{"compound": "monoclinic AlHfO6V", "space_group": "P21/c", "method": "ML-HSE06", "electronic part of the relative permittivity (ε_el)": 4.69}